# Estimates from a network trained on simulations for known or invented materials (not first-principles results)

TiRhCuZn [No. 216]; ML-r2SCAN; volume 13.6 Å3/atom
Zr7In4C7 [R3m]; ML-r2SCAN; volume 16.0 Å3/atom
K2SrSb2O7 [I4/mmm]; ML-r²SCAN+rVV10; volume 14.0 Å3/atom
Sc2CuZn3 [No. 25]; ML-r2SCAN; volume 16.6 Å3/atom
BaMgCu2SeS3 [No. 6]; ML-r2SCAN; volume 21.8 Å3/atom
CaTi2TeO8 [C2/m]; ML-r²SCAN+U; volume 12.6 Å3/atom
CoTc4Si3 [No. 63]; ML-r2SCAN; volume 12.6 Å3/atom
TiSn3O8 [No. 65]; ML-r2SCAN; volume 11.7 Å3/atom